Properties predicted by machine learning for possibly hypothetical materials (not simulated directly).

1. In₃Pd₂La (P6/mmm, hexagonal): ML-r²SCAN unscreened Drude plasma energy 5.62 eV